The numbers that follow are not calculations or measurements: all are machine-learned estimates of what the specified method would give. Some random noise has been added.

The predicted relaxed work of separation (cost per unit area of detaching the film, with the impurity on the more favourable face) for the cobalt(0001)/barium oxide (001) (rock salt structure) interface with 3.9e14 atoms/cm² of hydrogen (remark: not checked against measurements), using surrogate r2SCAN meta-GGA, is 1.03 J m-2.
As for the molybdenum(110)/BaO-terminated barium titanate (001) (cubic perovskite structure) interface with a sheet density of 3.2e14 titanium atoms per cm² (remark: this method failed a lab check: a work of adhesion's change between two substrates), the separation energy per unit area (after relaxation, impurity kept on the side that minimizes the energy) with surrogate r2SCAN+rVV10 comes out at 1.40 J m-2.
Our surrogate r2SCAN+rVV10 estimate of the interfacial work of separation (both surfaces relaxed, impurity retained by the one that binds it more strongly) for the interface between magnesium(0001) and zirconium carbide (001) (rock salt structure) containing sulfur at an areal density of 11.5 nm^-2 (remark: this method has passed no lab check, and failed one on pairs that react) is 0.5 J m-2.
For the interfacial work of separation for the palladium(111)/dimolybdenum carbide (101) (ζ-Fe2N structure) stack with 1.3e15 hydrogen atoms per square centimetre between the layers (remark: this method has passed no lab check, and failed one on pairs that react), the surrogate r2SCAN+rVV10 value is 2.67 J m-2.
With the surrogate r2SCAN+rVV10 functional, the work of separation (relaxed, with the impurity staying on whichever surface gives the lower energy) for the osmium(0001)-on-B-terminated titanium diboride (0001) (aluminium diboride structure) interface carrying fluorine at a dose of 5.4e14 cm^-2 (remark: this method has passed no lab check, and failed one on pairs that react) works out to about 0.95 J m-2.
With surrogate r2SCAN meta-GGA, the work of separation for the copper(001)/Al-terminated vanadium aluminum carbide (0001) (211 MAX structure) interface with 3.0 atoms of hydrogen per square nanometre (remark: not checked against measurements) is 2.6 J m-2.
Within the surrogate r2SCAN+rVV10 approximation, the relaxed separation work (lower of the values for leaving the impurity on the film or on the substrate) for potassium tantalate (110) (cubic perovskite structure) coated with rhodium(111), with 1.2e15 atoms/cm² of oxygen at the boundary (remark: this method failed a lab check: a work of adhesion's change between two substrates) takes the value about 0.4 J m-2.
With surrogate r2SCAN+rVV10, the work of separation after relaxation for cobalt(0001) bonded to zirconia(001) (baddeleyite structure) with 3.7e14 atoms/cm² of chlorine in between (remark: this method failed a lab check: a work of adhesion's change between two substrates) is about 0.5 J m-2.
With exchange and correlation described by surrogate r2SCAN meta-GGA, the film-substrate work of separation (including relaxation, with the impurity remaining on the surface where it is more stable) for the yttrium(0001)/yttrium fluoride (010) (β-YF3 structure) interface after the addition of boron at a dose of 8.1e14 cm^-2 (remark: not checked against measurements) is about 0.9 J m-2.
For the copper(111)/TaN-terminated tantalum nitride (112̄1) (ε-TaN structure) junction incorporating chlorine impurities at 1.3e15 cm⁻² (remark: this method has passed no lab check, and failed one on pairs that react), the relaxed film-substrate work of separation expected from surrogate r2SCAN+rVV10 is 2.14 J m-2.
